Surrogate-model predictions

Crystal, Space group, Case, Method, Result
cubic ZnTe (zinc telluride), F-43m, cobalt-vacancy pair (Co_i–v_Te), estimated HSE06, pair binding energy for E_F = E_v + E_g/2 (positive means attraction) 0.68 eV
alpha-quartz SiO2, P3221, Nb on Si's site next to interstitial Na, ML-HSE06, pair binding energy for (Nb_Si–Na_i)[2-] from Nb_Si[1-] + Na_i[1-] (positive means attraction) 0.47 eV
zincite (zinc oxide), -, beryllium-scandium pair (Be_i–Sc_Zn), ML-predicted HSE06, "pair binding energy for n-type limit, E_F = E_c (positive means attraction) -0.53 eV"
cubic Si (silicon), Fd-3m, "v_Si-mediated Pd_Si diffusion, diamond-cubic, q=0", surrogate r2SCAN, migration barrier 1.21 eV